GaN covered by amorphous Ge<sub>0.9</sub>La<sub>0.1</sub>O<sub>1.95</sub> by ML-r2SCAN with hybrid band edges (remark: a learned potential made the glass; this method failed a lab check) => conduction-band offset ΔE<sub>c</sub> (Ge<sub>0.9</sub>La<sub>0.1</sub>O<sub>1.95</sub> relative to GaN) 1.04 eV
Nb5AlP2 (I4/mcm) by ML-r2SCAN => predicted energy band gap 0.00 eV
stack with a mixed oxide of titanium (75%) and lanthanum (25%) between amorphous SiO<sub>2</sub> and amorphous HfO<sub>2</sub> by ML-r2SCAN (remark: a learned potential made the glass; this method failed a lab check; the HfO2 is largely crystalline) => V<sub>th</sub> shift -0.219 V
MgTa<sub>2</sub>N<sub>4</sub> (P2<sub>1</sub>) by ML-HSE06 => ε<sub>∞</sub> 8.02